Machine-learning estimates, not calculations

Formula; Theory; Remark; Work of separation [J/m²]
Fm-3m HfN(100) on P-3m1 BaMg2As2(0001); ML-predicted r2SCAN+rVV10; this method failed a lab check: work of separation; 1
Ir(110) grown on CaTe(100); ML-predicted r2SCAN+rVV10; this method failed a lab check: work of separation; 1.9
I4/mcm CuAl2(101) on P4/nmm PaAs2(001); ML-predicted r2SCAN+rVV10; -; 1.5
TmIn3(100) grown on AgI(110); ML-predicted r2SCAN+rVV10; this method failed a lab check: work of separation; 1
La10Si8O3(10-10) grown on AlTaO4(001); ML-predicted r2SCAN+rVV10; this method failed a lab check: work of separation; 1.4
Mo(110) grown on Hf3AlN(010); ML-predicted r2SCAN+rVV10; -; 4.9
Na2O(111) grown on RbO(011); ML-predicted r2SCAN+rVV10; -; 0.2
ErMg(100) grown on SrNbO3(010); ML-predicted r2SCAN+rVV10; -; 2.8
BaMoO3(100) grown on As2S3(010); ML-predicted r2SCAN+rVV10; this method failed a lab check: work of separation; 0.8
TaO2(110) grown on ZrRh3(111); ML-predicted r2SCAN+rVV10; -; 2.3
Zn(0001) on top of CaO(110); ML-predicted r2SCAN+rVV10; this method failed a lab check: a work of adhesion's change between two substrates; 1.3
Fd-3m Si(100) on Fm-3m KH(110); ML-predicted r2SCAN+rVV10; -; 1.5